Estimates for ideal, clean interfaces

F-43m InP(110) on Ama2 Sr2SnS4(010)
functional: ML-predicted r2SCAN+rVV10
work of separation: 0.8 J/m²